Output of a DFT surrogate for known or invented materials:

| formula | symmetry | case | functional | impurity solution energy relative to its pure element [eV] |
|---|---|---|---|---|
| Cr | Im-3m | dilute Sr solute | ML-r2SCAN | 5.48 |